Learned estimates of DFT results for known or invented materials

- PdTa2O10P2 (P2_1/c): ML-r2SCAN+U average electron effective mass 3.9 m0
- P-43m Cu3TaS4(110) on Fm-3m ThN(100): ML-r2SCAN+rVV10 (remark: this method failed a lab check) work of interfacial separation 1.64 J m-2